Surrogate-model predictions

We ran ML-r2SCAN+rVV10 on Ti(0001) on SrVO3(110) (cubic perovskite structure) (remark: this method has passed no lab check, and failed one on pairs that react) and found that its reversible work per unit area to separate the interface into two free surfaces is 3.45 J/m^2. We ran ML-r2SCAN+rVV10 on P63/mmc CrSb(10-10) on I4/mcm Mo2B(001) and found that its work per unit area to separate the interface into two free surfaces is 3.46 J/m^2. When PtGe(001) on top of V$_6$Si$_5$(011) is calculated with ML-r2SCAN+rVV10, the work per unit area to separate the interface into two free surfaces is 2.61 J/m^2. We ran ML-r2SCAN+rVV10 on Cr$_3$Si(110) on top of KHgF$_3$(110) (remark: this method failed a lab check: work of separation) and found that its work per unit area to separate the interface into two free surfaces is 3.65 J/m^2. When ZrSiS(001) on top of LaRu$_2$(110) is calculated with ML-r2SCAN+rVV10, the work per unit area to separate the interface into two free surfaces is 1.99 J/m^2. We ran ML-r2SCAN+rVV10 on TiSe(10$\bar{1}$0) on top of Ti$_5$Se$_4$(100) and found that its work per unit area to separate the interface into two free surfaces is 1.08 J/m^2. We ran ML-r2SCAN+rVV10 on AgCl(100) on top of Ba$_3$Nb$_2$O$_8$(01$\bar{1}$2) and found that its work per unit area to separate the interface into two free surfaces is 0.66 J/m^2. When TeO$_2$(101) on top of YPO$_4$(110) is calculated with ML-r2SCAN+rVV10, the work per unit area to separate the interface into two free surfaces is 0.56 J/m^2. We ran ML-r2SCAN+rVV10 on I4/mcm Zr2Si(101) on P-3m1 SiTe2(0001) and found that its work per unit area to separate the interface into two free surfaces is 2.46 J/m^2. We ran ML-r2SCAN+rVV10 on HfTe$_5$(010) on top of FePt(101) and found that its work per unit area to separate the interface into two free surfaces is 0.99 J/m^2. We ran ML-r2SCAN+rVV10 on NbP(101) on top of Pd$_3$P$_2$S$_8$(0001) (remark: this method failed a lab check: work of separation) and found that its work per unit area to separate the interface into two free surfaces is 1.75 J/m^2. We ran ML-r2SCAN+rVV10 on CoAl(110) on In2O3(11−20) (corundum structure) (remark: this method failed a lab check: a work of adhesion's change between two substrates) and found that its reversible work per unit area to separate the interface into two free surfaces is 2.19 J/m^2. We ran ML-r2SCAN+rVV10 on VB$_2$(10$\bar{1}$2) on top of Al(111) and found that its work per unit area to separate the interface into two free surfaces is 3.15 J/m^2. When NiAl(110) on top of NbTe$_2$(20$\bar{1}$) is calculated with ML-r2SCAN+rVV10, the work per unit area to separate the interface into two free surfaces is 0.96 J/m^2. When TiGa$_3$(101) on top of Pb(110) is calculated with ML-r2SCAN+rVV10, the work per unit area to separate the interface into two free surfaces is 1.6 J/m^2. When hexagonal BaNiO3(10-10) grown on SnSe(100) [Pnma] is calculated with ML-r2SCAN+rVV10, the work per unit area to separate the interface into two free surfaces is 0.37 J/m^2. When P4/mcc TaTe4(100) on I4/mcm Mo5Si3(110) is calculated with ML-r2SCAN+rVV10, the work per unit area to separate the interface into two free surfaces is 2.19 J/m^2. When Mn$_2$Au(001) on top of Pt$_2$Ge(10$\bar{1}$1) is calculated with ML-r2SCAN+rVV10, the work per unit area to separate the interface into two free surfaces is 3.67 J/m^2. When ZrRh$_3$(111) on top of WN(10$\bar{1}$0) is calculated with ML-r2SCAN+rVV10, the work per unit area to separate the interface into two free surfaces is 3 J/m^2. When BeTe(110) on top of AgCuS(010) is calculated with ML-r2SCAN+rVV10, the work per unit area to separate the interface into two free surfaces is 0.72 J/m^2. We ran ML-r2SCAN+rVV10 on I4/mmm TiAl3(101) on R-3m PdCoO2(0001) and found that its work per unit area to separate the interface into two free surfaces is 5.26 J/m^2. We ran ML-r2SCAN+rVV10 on Cu(110) on top of FeNi$_3$(100) and found that its work per unit area to separate the interface into two free surfaces is 4.02 J/m^2. When Rh(001) on Sr-ended SrZrO3(010) (orthorhombic perovskite structure) is calculated with ML-r2SCAN+rVV10 (remark: this method failed a lab check: a work of adhesion's change between two substrates), the reversible work per unit area to separate the interface into two free surfaces is 1.35 J/m^2. When R-3c Al2O3(01-12) on P63/mmc Na3Sb(10-10) is calculated with ML-r2SCAN+rVV10, the work per unit area to separate the interface into two free surfaces is 0.71 J/m^2. We ran ML-r2SCAN+rVV10 on Th$_3$N$_4$(01$\bar{1}$5) on top of YN(100) and found that its work per unit area to separate the interface into two free surfaces is 0.76 J/m^2. We ran ML-r2SCAN+rVV10 on Ta$_2$AlC(0001) on top of WC(11$\bar{2}$0) and found that its work per unit area to separate the interface into two free surfaces is 5.22 J/m^2. We ran ML-r2SCAN+rVV10 on Mo(110) on top of CaGa$_2$As$_2$(11$\bar{2}$0) (remark: this method failed a lab check: work of separation) and found that its work per unit area to separate the interface into two free surfaces is 2.61 J/m^2. When InTe(110) on top of CuGaS$_2$(110) is calculated with ML-r2SCAN+rVV10 (remark: this method failed a lab check: work of separation), the work per unit area to separate the interface into two free surfaces is 0.58 J/m^2. We ran ML-r2SCAN+rVV10 on Cr$_5$B$_3$(001) on top of Cs$_2$PbCl$_6$(100) (remark: this method failed a lab check: work of separation) and found that its work per unit area to separate the interface into two free surfaces is 0.82 J/m^2. We ran ML-r2SCAN+rVV10 on I4/mcm W5Si3(101) on P63/mmc Er(10-10) and found that its work per unit area to separate the interface into two free surfaces is 3.69 J/m^2. When PtIn$_2$(110) on top of Pt$_3$Si(10$\bar{1}$) is calculated with ML-r2SCAN+rVV10, the work per unit area to separate the interface into two free surfaces is 2.57 J/m^2. When CuSe$_2$(101) on top of Ti$_3$InN(110) is calculated with ML-r2SCAN+rVV10, the work per unit area to separate the interface into two free surfaces is 4.25 J/m^2.